Task: estimate the ML-DFT (r2SCAN) result for amorphous Mo70Si19Al11 (remark: a learned potential made the glass; the modulus is about 15% above a fully relaxed glass's).
Answer: Young's modulus E 193 GPa